This document contains no calculations or measurements, only machine-learned estimates of what each named method would give. Some random noise has been added.

Going by estimated r2SCAN, the minimum segregation energy (interface minus semiconductor interior, at the most favourable site) for Co at an interstitial site at the junction of alpha-FeSi2 (tetragonal) and Si(001) (remark: an idealized interface) should be about -2.7 eV.
Method: estimated HSE06; property: complex binding energy (sum of the two neutral formation energies minus that of the neutral pair); structure: the first-neighbour pair formed by Cu on the Ge sublattice and a single Cl interstitial in Ge (Fd-3m); value: about 1.4 eV.
The solute segregation energy (energy with the dopant at its preferred interface site less that with it in the semiconductor) for substitutional In at the interface between ZrGe and Si(001) (remark: an idealized interface), according to estimated r2SCAN, is about -1.9 eV.
Turning to substitutional Ti on the Si site paired with Zn at an interstitial site at nearest-neighbour distance in silicon, the estimated HSE06 neutral binding energy (referenced to the two isolated neutral defects, positive if pairing is favoured) amounts to about 2.98 eV.
This section concerns Au(001) on tugarinovite-type MoO2(010) with S at an areal density of 6.8 nm^-2 between them (remark: not checked against measurements), whose relaxed work of adhesion in estimated r2SCAN is about 0.0 J/m².
This section concerns a layer of Cd(0001) on a substrate of polar orthorhombic hafnia-type HfO2(110) with Cl at 0.95 monolayer coverage sandwiched between them (remark: not checked against measurements), whose interfacial work of separation (both surfaces relaxed, impurity retained by the one that binds it more strongly) in estimated r2SCAN is about 0.8 J/m2.
If you need the segregation energy (minimum dopant energy over interface sites minus its energy within the semiconductor) for a substitutional C atom at the boundary between SiGe(001) and a film of amorphous Dy2O3 (remark: an idealized interface; a learned potential made the glass), estimated r2SCAN gives -0.6 eV.
The segregation energy per atom (most stable interface position minus a position inside the semiconductor) that estimated r2SCAN assigns to Sb substituting for Ge at the boundary between Ge(001) and a film of Ca5Si3 (remark: an idealized interface) is about -1.4 eV.
For the nearest-neighbour configuration of the S-on-Se substitution and an added F atom on top of the layer in monolayer MoSe2, the complex binding energy (sum of the two neutral formation energies minus that of the neutral pair) at the estimated HSE06 level of theory is 1.4 eV.
When Cr(110)/N-ended Ti3AlN(001) (antiperovskite structure) with a sheet density of 9.9e14 O atoms per cm² between film and substrate (remark: not checked against measurements) is treated with estimated r2SCAN, the relaxed adhesion energy (work per area to split the interface, minimized over which surface keeps the impurity) is 2.5 J/m2.
Next is ErAu on SiGe(110) with the Sc interstitial at the interface (remark: an idealized interface), where estimated r2SCAN puts the segregation energy per atom (most stable interface position minus a position inside the semiconductor) at about -2.16 eV.
According to estimated HSE06, the binding energy (energy released when two neutral defects form a neutral pair) for the vanadium interstitial in the first coordination shell of Te substituting for O in rock-salt MgO equals about 1.04 eV.
With estimated r2SCAN+rVV10, the work of separation for the Sr(111)-on-anti-CdI2-type Ta2C(01-11) interface carrying C impurities at 5.0e14 cm⁻² (remark: this method has passed no lab check, and failed one on pairs that react) is about 2.5 J/m².
The estimated r2SCAN+rVV10 value of the work of separation (relaxed separated slabs minus the joined interface, per unit area, with the impurity on its preferred side) for the interface between Cu(111) and rhombohedral MoB2-type MoB2(10-14) containing 8.6 atoms/nm² of Zr (remark: this method has passed no lab check, and failed one on pairs that react) is about 3.6 J/m2.
[estimated r2SCAN+rVV10] The work of separation (relaxed separated slabs minus the joined interface, per unit area, with the impurity on its preferred side) for a layer of RuAl(110) on a substrate of YB2(10-11) (aluminium diboride structure) with 11.6 Cl atoms per square nanometre sandwiched between them (remark: this method has passed no lab check, and failed one on pairs that react) is 0.7 J/m2.
Using estimated HSE06, we find that the attachment energy (one extra neutral interstitial joining a neutral cluster, positive if bound) for a single Li interstitial trapped by the dopant-decorated vacancy Be4V in Si is 2.0 eV.
The estimated r2SCAN value of the work of separation (relaxed separated slabs minus the joined interface, per unit area, with the impurity on its preferred side) for a layer of CuAu(101) on a substrate of Ta2C(01-11) (anti-CdI2 structure) with H at a coverage of 3/4 ML sandwiched between them (remark: not checked against measurements) is 1.3 J/m2.
Within the estimated r2SCAN approximation, the interfacial dopant segregation energy for substitutional C at the boundary between Si(111) and a film of Zr5Ge3 (remark: an idealized interface) takes the value -1.2 eV.
